Machine-learning estimates, not calculations

With surrogate DFT-HSE06, we obtain for the V_{Zn}–F_{i} complex in ZnO (zinc(II) oxide) a binding energy E_b (neutral defects, positive = bound) of 2.05 eV. With ML-estimated DFT-HSE06, we obtain for As on Al's site next to interstitial Cl in wurtzite AlN [P63mc] a binding energy E_b ((As_{Al}–Cl_{i})^{-} formed from As_{Al}^{0} + Cl_{i}^{-}, positive = bound) of 1.07 eV. With ML-predicted DFT-HSE06, we obtain for the Ge_{Si}–P_{Si} complex in α-quartz silicon dioxide a binding energy E_b ((Ge_{Si}–P_{Si})^{+} formed from Ge_{Si}^{0} + P_{Si}^{+}, positive = bound) of 0.09 eV. Calculations on the Sr_{Hf}–Be_{i} complex in HfO2 (hafnia) [Pca2_1, no. 29] with estimated DFT-HSE06 yield a binding energy E_b ((Sr_{Hf}–Be_{i})^{2-} formed from Sr_{Hf}^{2-} + Be_{i}^{0}, positive = bound) of 0.42 eV. With ML-estimated DFT-HSE06, we obtain for the In_{Ga}–Se_{N} complex in GaN (gallium(III) nitride) a binding energy E_b (neutral defects, positive = bound) of -0.19 eV. Calculations on As on In's site next to a vacancy of In in zinc-blende InP [F-43m] with estimated DFT-HSE06 yield a binding energy E_b (n-type limit, E_F = E_c, positive = bound) of 0.64 eV. With ML-DFT-HSE06, we obtain for the C_{i}–Mn_{i} complex in Cu2O (copper(I) oxide) [Pn-3m, no. 224] a binding energy E_b ((C_{i}–Mn_{i})^{2+} formed from C_{i}^{0} + Mn_{i}^{2+}, positive = bound) of 1.11 eV. With ML-estimated DFT-HSE06, we obtain for the Al_{Si}–Cl_{i} complex in Si (silicon) a binding energy E_b (n-type limit, E_F = E_c, positive = bound) of 0.93 eV.